Machine-learning estimates, not calculations

## zinc-blende gallium monoarsenide, nearest-neighbor Ta_Ga–V_As pair
ML-HSE06 results
remark: shallow levels aren't counted
transition level above valence band (+1/0): 0.78 eV

## alpha-aluminum(III) oxide, nearest-neighbor Sc_Al–H_i pair
ML-predicted HSE06 results
remark: shallow levels aren't counted
transition level above valence band (+1/-1): 5.21 eV

## monoclinic zirconium(IV) oxide, nearest-neighbor Cl_O–Te_O pair
estimated HSE06 results
remark: shallow levels aren't counted
transition level above valence band (+7/+5): 0.5 eV

## ordered Hf0.5Zr0.5O2 in Pc, nearest-neighbor Cr_i–H_i pair, chemically ordered alloy
ML-estimated HSE06 results
remark: shallow levels aren't counted
transition level above valence band (-2/-3): 5.31 eV

## BN in F-43m, Zn on B's site next to a vacancy of B
estimated HSE06 results
remark: shallow levels aren't counted
transition level above valence band (0/-1): 1.73 eV

## ceria (CeO2) in Fm-3m, C on Ce's site next to Fe on Ce's site
ML-HSE06 results
remark: shallow levels aren't counted
transition level above valence band (+6/+5): 0.05 eV

## wurtzite AlN in P63mc, Fe on Al's site next to Mn on Al's site
ML-HSE06 results
remark: shallow levels aren't counted
transition level above valence band (-1/-2): 4.06 eV

## c-elemental silicon, nearest-neighbor As_Si–Cr_i pair
estimated HSE06 results
remark: shallow levels aren't counted
transition level above valence band (+2/+1): 0.61 eV

## 2H-moly disulfide, nearest-neighbor Fe_Mo–Sc_Mo pair
ML-HSE06 results
remark: shallow levels aren't counted
transition level above valence band (-1/-2): 0.64 eV

## zinc-blende ZnSe in F-43m, nearest-neighbor Ag_Zn–V_Zn pair
ML-HSE06 results
remark: shallow levels aren't counted
transition level above valence band (-1/-2): 0.92 eV

## monoclinic hafnium(IV) oxide, nearest-neighbor Al_Hf–Br_O pair
ML-estimated HSE06 results
remark: shallow levels aren't counted
transition level above valence band (+4/+2): 0.47 eV

## 4H-carborundum in P6_3mc, nearest-neighbor Be_Si–Zn_C pair
surrogate HSE06 results
remark: shallow levels aren't counted
transition level above valence band (-1/-2): 1.95 eV

## CaF2 in Fm-3m, C on Ca's site next to a vacancy of F
ML-HSE06 results
remark: shallow levels aren't counted
transition level above valence band (-4/-5): 9.03 eV

## monoclinic gallium sesquioxide, nearest-neighbor Be_Ga–Sr_Ga pair
surrogate HSE06 results
remark: shallow levels aren't counted
transition level above valence band (0/-1): 1.49 eV

## zinc-blende InP in F-43m, Ga on P's site next to Y on In's site
estimated HSE06 results
remark: shallow levels aren't counted
transition level above valence band (0/-1): 0.87 eV

## alpha-germanium, nearest-neighbor Be_Ge–F_Ge pair
surrogate HSE06 results
remark: shallow levels aren't counted
transition level above valence band (+1/0): 0.52 eV